Estimated by a model fitted to DFT

| Formula | Space group | System | Method | Remark | Result |
|---|---|---|---|---|---|
| α-Al2O3 | - | Sn_Al-V_Al pair | ML-HSE06 | - | fixed-charge binding energy (q = +1) 0.79 eV |
| silicon | - | single N atom replacing Si and the Fe interstitial on neighbouring sites | ML-estimated HSE06 | - | complex binding energy, N_Si(0) + Fe_i(0) → N_Si–Fe_i(0) 1.31 eV |
| diamond-cubic Ge | Fd-3m | interstitial O next to interstitial O | ML-HSE06 | - | energy lowering upon pairing, O_i(0) + O_i(0) → O_i–O_i(0) 0.6 eV |
| 2H-MoS2 | P63/mmc | Be on Mo's site next to F on S's site | estimated HSE06 | - | binding energy (positive if they attract) (Fermi level at the conduction band's bottom) 1.27 eV |
| c-BN | - | substitutional Ca on the B site next to vanadium in an interstitial position | ML-DFT-HSE06 | shallow levels aren't counted | transition level above valence band (0/-1) 5.18 eV |
| monoclinic HfO2 | - | Si_Hf-Cr_i pair | ML-HSE06 | - | fixed-charge binding energy (q = +2) 1.51 eV |
| cubic BAs | - | As_B-Cu_i complex | ML-estimated HSE06 | - | binding energy of the complex formed via As_B(+1) + Cu_i(+1) → As_B–Cu_i(+2) -0.22 eV |
| zinc-blende GaP | - | copper interstitial beside yttrium substituting for gallium | ML-predicted HSE06 | - | fixed-charge binding energy for Y_Ga(0) + Cu_i(-1) → Y_Ga–Cu_i(-1) 0.3 eV |
| β-Ga2O3 | - | S-on-O substitution paired with interstitial F at nearest-neighbour distance | surrogate HSE06 | - | binding energy of the +3 complex 2.31 eV |
| 4H-SiC | P63mc | Sn_C-Cr_i pair | ML-HSE06 | shallow levels aren't counted | E(0/-1) − E_VBM 3.06 eV |
| fcc Rh | - | Ba(Rh) diffusing via V(Rh) | ML-r2SCAN | - | activation energy for migration 2.35 eV |
| rutile GeO2 | - | Be_Ge-V_Ge pair | ML-HSE06 | shallow levels aren't counted | energy of the +1/0 transition above the valence band top 0.28 eV |
| HfZrO4 | Pc | one Ta atom in place of a host Hf atom as a nearest neighbour of one Li atom in place of a host Hf atom, an ordered alloy | ML-predicted HSE06 | shallow levels aren't counted | -3/-4 ionization level above the VBM 5.47 eV |
| Y2O3 | Ia-3 | Lu hopping via vacancies, bixbyite, on Y's site, paired with a vacancy of Y, charge -3 | estimated HSE06 | - | migration barrier 2.91 eV |
| zinc-blende GaAs | - | 1NN complex of Sr occupying one Ga site with As occupying one Ga site | surrogate HSE06 | - | charge-conserving binding energy for As_Ga(+2) + Sr_Ga(-1) → As_Ga–Sr_Ga(+1) 0.82 eV |
| anatase TiO2 | - | Fe substituting for Ti next to P on the O site | ML-estimated HSE06 | - | binding energy (positive if they attract) (Fermi level at the host's own trapped hole's level) 0.11 eV |
| monoclinic ZrO2 | - | Nb on Zr's site next to Si on O's site | ML-predicted HSE06 | shallow levels aren't counted | CBM-referenced depth of ε(-2/-3) 0.17 eV |
| β-Si3N4 | - | zinc on the silicon site beside indium at a silicon site | ML-HSE06 | shallow levels aren't counted | location of ε(0/-1) above the valence band edge 0.61 eV |
| bulk 2H-WS2 | - | first-neighbour pair formed by substitutional C on the W site and substitutional Se on the S site | ML-estimated HSE06 | - | binding energy of the complex formed via C_W(-1) + Se_S(0) → C_W–Se_S(-1) 0.13 eV |
| α-quartz SiO2 | - | +1 state of H(i) | ML-predicted r2SCAN | - | migration barrier 0.49 eV |
| hexagonal La2O3 | - | first-neighbour pair formed by Ga substituting for O and one Zr atom in place of a host La atom | estimated HSE06 | shallow levels aren't counted | charge transition level (-2/-4) below the conduction band minimum 0.17 eV |
| MgO | - | Cl_O + V_O complex [+3], rock-salt | surrogate r2SCAN | - | migration energy 2.44 eV |
| wurtzite GaN | - | Cd on Ga's site next to Zr on Ga's site | ML-estimated HSE06 | - | fixed-charge binding energy for Cd_Ga(0) + Zr_Ga(+1) → Cd_Ga–Zr_Ga(+1) 0.17 eV |
| InGaZnO4 | P2/m | Zr on Zn's site next to a vacancy of In, an ordered alloy | surrogate HSE06 | shallow levels aren't counted | location of ε(0/-1) above the valence band edge 1.05 eV |
| hafnon (HfSiO4) | - | complex of a Ti atom occupying a Si site and a Fe interstitial | estimated HSE06 | shallow levels aren't counted | transition level above valence band (+4/+3) 0.34 eV |
| 2H-WSe2 | P63/mmc | Ta_W-Fe_i complex | ML-predicted HSE06 | shallow levels aren't counted | +1/0 level below the conduction band minimum 0.5 eV |
| cubic diamond (C) | - | Sn on C's site next to interstitial Co | surrogate HSE06 | shallow levels aren't counted | ε(0/-1) referenced to the valence band edge 4.11 eV |
| LaAlO3 | - | N_i^+3, rhombohedral | ML-estimated r2SCAN | - | hopping barrier for long-range diffusion 1.02 eV |
| zinc-blende ZnSe | - | P_Se-P_Zn pair | ML-predicted HSE06 | shallow levels aren't counted | energy of the 0/-2 transition above the valence band top 2.31 eV |
| bixbyite Sc2O3 | - | O on Sc's site next to interstitial Be | ML-predicted HSE06 | - | fixed-charge binding energy for O_Sc(0) + Be_i(+2) → O_Sc–Be_i(+2) 1.39 eV |
| wurtzite AlN | - | Sr_Al-Ni_i complex | ML-predicted HSE06 | - | binding energy (positive if they attract) (Fermi level at the valence band's top) 0.01 eV |
| zircon-type ZrSiO4 | - | silicon vacancy beside manganese replacing a silicon atom | surrogate HSE06 | shallow levels aren't counted | -5/-6 thermodynamic level (from VBM) 5.12 eV |